Q: What does ML-HSE06+SOC give for In0.5Al0.125Ga0.375Sb/In0.4375Ga0.5625As on In0.75Al0.25As(001) (remark: this method failed a lab check)?
A: The valence band offset of In$_{0.5}$Al$_{0.125}$Ga$_{0.375}$Sb with respect to In$_{0.4375}$Ga$_{0.5625}$As is 0.75 eV.

Task: estimate the ML-r²SCAN+rVV10 with HSE06 band edges result for a film of Sb (0001) on rock salt-structured KBr (001).
Answer: electron barrier height 3.12 eV

Task: estimate the ML-r²SCAN result for MgMn4Bi [F-43m].
Answer: estimated E$_{g}$ 0.00 eV

Task: estimate the ML-r²SCAN result for Gd$_{4}$Ba$_{3}$O$_{9}$ [R32, no. 155] (remark: without LO-TO splitting).
Answer: ω$_{max}$(Γ) 640 1/cm